FrLiSeF (space group P4/nmm), missing F atom (v_{F}), in the growth that favours it most by ML-r²SCAN with HSE06 band edges (remark: further charges may be stable) => formation energy (EF = Eg/2) 1.0 eV
MgNiCoSc(111) slab (space group F-43m) by ML-r²SCAN => surface energy per unit area 1.7 J m-2